Machine-learning estimates, not calculations

Crystal & Case & Theory & Remark & (-3/-4) level measured from the valence band maximum [eV] \\
\hline
baddeleyite-type HfO2 & Ba_Hf-C_i complex & ML-HSE06 & shallow levels aren't counted & 4.27 \\